These calculated values have been blurred a little, so none is exact

Task: estimate the approximate HSE06 result for Mn diffusing interstitially in monoclinic HfO2 [#14] (charge state +2, unpaired electrons: 3) (remark: If the spin changes on the way, to 5 unpaired electrons, the barrier in r2SCAN could be as low as 2.97 eV; If the spin changes on the way, to 5 unpaired electrons, the barrier in HSE06 could be as low as 2.69 eV).
Answer: migration energy (E_m) parallel to [1 0 1] 3.87 eV

Task: estimate the approximate HSE06 result for a Zn–H defect pair (Zn_Cu–H_i) in cuprite (Cu2O).
Answer: binding energy (energy cost of separating the pair) for neutral defects 0.73 eV

Q: What does approximate HSE06 give for a Ga–La defect pair (Ga_Al–La_Al) in α-Al2O3 [#167]?
A: The (0/2−) thermodynamic transition level above the valence band edge is 7.21 eV.

Task: estimate the approximate HSE06 result for H diffusing interstitially in zircon-type HfO4Si [#141] (charge state +1).
Answer: migration energy (E_m) parallel to [0 0 1] 1.1 eV

Task: estimate the approximate HSE06 result for a F–F defect pair (F_i–F_i) in quartz (O2Si) [#154] (remark: F_i can rearrange into a lower defect).
Answer: binding energy (energy cost of separating the pair) for (F_i–F_i)^{2-} from F_i^{-} + F_i^{-} -0.16 eV

Q: What does approximate HSE06 give for Hf on Y's site next to Si on Y's site in cubic Y2O3 [Ia-3]?
A: The binding energy (energy cost of separating the pair) for (Hf_Y–Si_Y)^{2-} from Hf_Y^{-} + Si_Y^{-} is 0.59 eV.

Q: What does approximate HSE06 give for Be on Ga's site next to Li on Ga's site in wurtzite GaN [P63mc] (remark: the host may rearrange around Be_Ga–Li_Ga(0))?
A: The binding energy (energy cost of separating the pair) for neutral defects is 1.35 eV.

Q: What does approximate HSE06 give for an Al–C defect pair (Al_Si–C_i) in 4H-CSi [#186]?
A: The binding energy (energy cost of separating the pair) for neutral defects is 2.88 eV.

Task: estimate the approximate HSE06 result for Pd diffusing interstitially in diamond-cubic C [#227] (charge state 0).
Answer: migration barrier for 3D percolation 3.97 eV

Q: What does approximate HSE06 give for a vacancy of Zr next to interstitial H in HfZrO4 [Pc] (an ordered alloy) (remark: v_Zr–H_i(-5) may not be converged; v_Zr can rearrange into a lower defect)?
A: The binding energy (energy cost of separating the pair) for (v_Zr–H_i)^{5-} from v_Zr^{4-} + H_i^{-} is -0.06 eV.

Q: What does approximate r2SCAN give for Pd migration by the vacancy mechanism in Al [Fm-3m] (fcc, on Al's site, paired with a vacancy of Al)?
A: The migration barrier for 3D percolation is 1.1 eV.

Q: What does approximate HSE06 give for a F–N defect pair (F_O–N_O) in β-Ga2O3 (remark: F_O–N_O(+4) may not be converged)?
A: The binding energy (energy cost of separating the pair) for (F_O–N_O)^{4+} from F_O^{+} + N_O^{3+} is -1.36 eV.